Calculated results with some random noise added

crystal; case; method; remark; result
4H-SiC; P in place of one Si atom next to the Si vacancy; approximate HSE06; P_Si–v_Si can rearrange into a lower defect; transition level for -1/-2 relative to the VBM 2.34 eV
wurtzite AlN; titanium atom occupying an aluminum site next to a Zr_Al substitution; approximate HSE06; -; binding energy (positive if they attract) (Ti_Al(-1) + Zr_Al(-1) → Ti_Al–Zr_Al(-2)) 0.72 eV
β-Ga2O3; In at a site normally held by Ga adjacent to an extra H atom between lattice sites; approximate HSE06; at or just beyond a band edge in HSE06; +1/-1 level relative to the VBM 4.23 eV
monoclinic HfO2; silicon replacing a hafnium atom next to substitutional yttrium on the hafnium sublattice; approximate HSE06; -; charge-neutral pair binding energy 1.42 eV